Formula & Space group & System & Functional & Remark & Result \\
\hline
Fe2AsPO7 & P-4m2, #115 & - & ML-r2SCAN+U & - & predicted band gap 2.52 eV \\
crystalline Os/amorphous HfSiO4 stack, interfacial oxygen 2 nm⁻² & - & - & ML-r2SCAN & a learned potential made the glass & unrelaxed work of separation 0.87 J/m² \\
Li3LaP2 & P-3m1, #164 & point defect Va_La & ML-r2SCAN with HSE06 band edges & further charges may be stable & transition level above valence band (0/-1) 0.16 eV \\
Pb(111)/NaF(001) (rock salt structure) & - & - & ML-r2SCAN+rVV10 with HSE06 band edges & - & electron barrier 3.89 eV \\
Ti3O5(SO3) & P1, #1 & - & ML-HSE06 & - & electronic permittivity 4.20 \\
copper zinc silicon sulfide & P-42_1m, #113 & - & ML-r2SCAN & - & bulk modulus 87 GPa \\
Fr5AgPoO2 & P4/mmm, #123 & (110) face & ML-r2SCAN+rVV10 & - & surface energy 0.26 J/m² \\
Cs4Rb2I2Br3 & I4/mcm & - & ML-r2SCAN+rVV10 & - & formation energy -1.76 eV per atom \\
BaRa3Sr2F12 & C2, #5 & - & ML-r2SCAN & - & mean electron effective mass 0.51 electron masses \\
Nb2AlC contact to GaN(0001) & - & - & ML-r2SCAN & - & interface energy -0.75 J/m² \\
amorphous Ge24As5S41Te30 & - & - & ML-r2SCAN+rVV10 & a learned potential made the glass & formation energy -0.12 eV/atom \\
AgAuBr6 & P-1, #2 & - & ML-r2SCAN+rVV10 & - & mean electron effective mass 0.94 electron masses \\
Y3CoTi & P2_1/m, #11 & - & ML-r2SCAN & - & bulk modulus 52 GPa \\
Zn4Hg2H2S7 & P21/m & - & ML-r2SCAN+rVV10 & - & shear modulus 16.9 GPa \\
Ti5Ge3 on Si(110), with segregated Sn & - & - & ML-r2SCAN with HSE06 band edges & this method failed a lab check & electron barrier 0.32 eV \\
Sc2GeTe4 & C2/m, #12 & point defect N_Te & ML-r2SCAN+rVV10 with HSE06 band edges & further charges may be stable & transition level above valence band (0/-1) 0.00 eV \\
BaV4O9 & P4/n, #85 & - & ML-PBEsol+U & - & electronic permittivity 4.05 \\
Rb14In2Te8PbS & P-1, #2 & (110) face, from the bulk band edges & ML-HSE06 & - & ionization potential 3.25 eV \\
K3TaSe4 & Pmn2_1, #31 & - & ML-HSE06 & - & predicted band gap 3.15 eV \\
CaZrN2 & P4/nmm & (001) surface & ML-r2SCAN & - & ionization potential 3.17 eV \\
SiGe (Ge content 90.625%)/AlAsP (P content 43.75%) heterojunction, pseudomorphic on Ge(110) & - & - & ML-HSE06 + SOC & this method failed a lab check & hole barrier from the first layer into the second 1.36 eV \\
ZnGa6Ni6Ag3Ge2 & P21/m & Ni and Ge on each other's sites, charge: 0 & ML-r2SCAN & - & energy to exchange two nearby atoms 1.12 eV \\
rhombohedral Ni3Se2(10-11)/cubic GaAs(100) contact & - & - & ML-r2SCAN+rVV10 with HSE06 band edges & this method failed a lab check & electron barrier 0.97 eV \\
BaPd2Co2 & C2/m, #12 & - & ML-r2SCAN & - & formation energy -0.11 eV per atom \\
TiNb6Mo2 & C2/m, #12 & (010) face & ML-r2SCAN & - & surface energy 2.39 J/m² \\
SrMgFe(PO4)2 & P-1, #2 & - & ML-r2SCAN+U & without LO-TO splitting & highest zone-center phonon frequency 1137 cm⁻¹ \\
V4TaAl & C2/m, #12 & - & ML-r2SCAN & - & bulk modulus 144 GPa \\
K2GeSnBr2F4 & P2_1/c, #14 & - & ML-r2SCAN+rVV10 & - & predicted band gap 3.58 eV \\
Sm2ZrO5 & Cmcm, #63 & at 300 K & ML-r2SCAN & - & isotopically pure lattice thermal conductivity 8.4 W/(m K) \\
Y4SiN4 & Cmcm, #63 & (010) face & ML-r2SCAN+rVV10 & - & work function 2.57 eV \\
InAlP (In content 87.5%)/CdMgS (Cd content 25%) heterojunction, pseudomorphic on GaAs(001) & - & - & ML-HSE06 + SOC & this method failed a lab check & electron barrier from the first layer into the second 0.24 eV \\
stibiocolumbite (NbSbO4) & - & - & ML-r2SCAN & - & hole mass 2.79 m_e \\